* W-Fe-Mo metallic glass (28 at.% Fe and 28 at.% Mo, balance W): ML-r2SCAN (remark: a learned potential made the glass) ρ 13.93 g/cm^3
* Ca₂LuWO₆ (calcium lutetium tungsten oxide) (space group C2/m), (1 1 0) face: ML-r²SCAN+U+rVV10 ionisation energy 3.05 eV
* ZrNCl monolayer contacted by HfSiS: ML-r²SCAN+rVV10 with HSE06 band edges (remark: this method failed a lab check) Schottky barrier to the conduction band 0.30 eV
* intermetallic TiVCu₄Zn₂ (space group P4/mmm): ML-r2SCAN G-modulus 53 GPa